ML estimates for possibly hypothetical materials

We ran ML-r²SCAN+rVV10 on amorphous Si94Al6 oxynitride with 69% N (remark: a learned potential made the glass) and found that its Young's modulus is 206 GPa.
We ran ML-r2SCAN on CrB3 (space group No. 166) (remark: without LO-TO splitting) and found that its highest zone-center phonon frequency is 1021 cm⁻¹.
We ran ML-r²SCAN with HSE06 band edges on Hf on Be's site in Be6Si4Ge2As3P9 (space group Pmn21) (in the growth that favours it most) (remark: further charges may be stable) and found that its formation energy with Fermi level in mid gap is 2.94 eV.
We ran ML-r2SCAN on CrSiF6(001) surface (space group No. 139) and found that its ionization potential is 5.45 eV.
We ran ML-r2SCAN on Ba3PtZrS6 (space group No. 15) (remark: without LO-TO splitting) and found that its highest zone-center phonon frequency is 356 cm⁻¹.
When hexagonal GaN(10-10) on Bi2Te2S(0001) is calculated with ML-r²SCAN+rVV10 with HSE06 band edges, the valence offset (film less substrate) is -0.69 eV.
When Pd5InP (space group P4/mmm) is calculated with ML-r2SCAN, the estimated band gap is 0.00 eV.
We ran ML-r²SCAN+rVV10 with HSE06 band edges on Cu3Au(111) on NaTaO3(010) (orthorhombic perovskite type) and found that its electron barrier is 0.69 eV.
We ran ML-r²SCAN with HSE06 band edges on the interface between MgEr and O-terminated diamond(111) (remark: this method failed a lab check; 4f levels left out) and found that its electron barrier is 4.24 eV.
We ran ML-r2SCAN on AlPaBr6Cl2 (space group No. 40) and found that its shear modulus is 3.60 GPa.
We ran ML-DD-RSH-CAM on a Te monovacancy (V_Te) in AgGaTeSe (space group No. 24) (remark: further charges may be stable) and found that its transition level above valence band (0/-1) is 1.10 eV.
When RhPd4 (space group No. 166) is calculated with ML-r2SCAN, the plasma frequency is 6.47 eV.
We ran ML-r²SCAN+rVV10 on a-Nb0.73Ti0.15Ta0.07Si0.05O2.4 (remark: a learned potential made the glass) and found that its density is 4.30 g/cm³.
When a-Ga0.34Ge0.18Te0.2Se0.28 is calculated with ML-r²SCAN+rVV10 (remark: a learned potential made the glass), the formation energy is -0.30 eV/atom.
We ran ML-r²SCAN+rVV10 on KSrLaV2S5 (space group No. 148) and found that its hole mass is 6.6 m_e.
When N at the O position (N_O) in dieuropium trioxide (space group No. 206) is calculated with ML-r²SCAN with HSE06 band edges (remark: further charges may be stable), the transition level above valence band (0/-1) is 2.12 eV.